Estimates, from a fitted model

ML-estimated bandgap [eV]:
EuSmCu0.95Ag0.05S3: 1.8
RbZn4Ga5Se12: 2.4
K2Sr3C3O9F2: 6.4
Br6Sn4Se (Imm2, #44): 2.5
MgS0.05O0.95 (Fm-3m, #225): 7.2
Cs2Nd2Ti3S10: 1.2
Ba2Hf2Sc4CoS13: 1.3
Cu2Bi2O7: 1.2